Estimated by a model fitted to DFT

## w-AlN, vanadium interstitial paired with yttrium on the aluminum site
estimated HSE06 results
binding energy for Y_{Al}× + vanadium_{i}••• → (Y_{Al}–vanadium_{i})••• (energy released on pairing): 0.31 eV

## m-HfO2, (N_{i} + Cr_{i}) complex
ML-predicted HSE06 results
binding energy for Cr_{i}× + N_{i}′′′ → (Cr_{i}–N_{i})′′′ (energy released on pairing): 0.66 eV